| crystal | symmetry | method | absorption threshold for vertical transitions at α = 10 μm⁻¹ [eV] |
|---|---|---|---|
| FH3Ti | P2_1/c, no. 14 | ML-r2SCAN+rVV10 shifted to the HSE06 gap | 2.36 |
| C13H8AgCl3N4O3Te2 | P-1, no. 2 | ML-r2SCAN+rVV10 shifted to the HSE06 gap | 2.77 |
| CrMoO8Ti | P3m1, no. 156 | ML-r2SCAN+rVV10 shifted to the HSE06 gap | 3.62 |
| SeTeZn2 | P-4m2, no. 115 | ML-r2SCAN shifted to the HSE06 gap | 3.37 |